- AuMgSi2P4 (I-42m): ML-HSE06+D3 magnetic moment 0.00 μB per atom